Predictions of a model fitted to DFT for known or invented materials (not calculations)

When Mg4AuGa in P4/mmm is calculated with ML-r2SCAN, the universal anisotropy index is 1.1.

When AuBiO3 in Cmcm is calculated with ML-r²SCAN shifted to the HSE06 gap, the efficiency of an ideal solar cell 0.5 μm thick by direct absorption is 11 %.

When NdScCo4B4 in P4/mmm is calculated with ML-r2SCAN (remark: 4f moments left out), the magnetisation is 0.03 T.

When Ga2LaGeSi in I4mm is calculated with ML-r2SCAN, the elastic constant (C44) is 36 GPa.